Estimated by a model fitted to DFT

* rhombohedral LiTaO3, mobile interstitial Co with charge +1: estimated HSE06 migration barrier 1.32 eV
* WSe2 (P63/mmc), Br(i) carrying total charge +1, bulk 2H: estimated r2SCAN long-range migration barrier 0.92 eV
* TiSi2, Fe_Si + V_Si complex, C54: ML-r2SCAN migration energy 1.2 eV
* SiGe (F-43m), interstitial Cr with charge +3, ordered zinc-blende: estimated r2SCAN migration barrier 1.25 eV
* ZrO2 (P21/c), interstitial Cr atoms carrying total charge 0, monoclinic: ML-r2SCAN migration enthalpy 2.44 eV
* TiN, vacancy-mediated vanadium diffusion on the N sublattice: ML-r²SCAN migration barrier 3.66 eV
* α-Al2O3, I on interstitial sites with charge +1: ML-estimated HSE06 migration barrier 1.64 eV
* InP, Ni on interstitial sites with charge 0, zinc-blende: estimated r2SCAN long-range migration barrier 0.75 eV
* SnO, interstitial Lu atom [+3], tetragonal: ML-predicted r2SCAN migration barrier 1.13 eV
* Ga2O3, Co_int^+2, β-phase: surrogate r2SCAN migration barrier 0.3 eV
* Si, Hf substituting Si and migrating via a Si vacancy with charge 0, diamond-cubic: surrogate r2SCAN hopping barrier for long-range diffusion 2.31 eV
* GaSb, Ni on interstitial sites in charge state +2, zinc-blende: surrogate HSE06 migration barrier 0.59 eV